Formula  Symmetry  Case  Functional  Ionization potential [eV]
CrWO₄F(010) slab  Fdd2  from the bulk band edges  ML-r2SCAN+U  7.28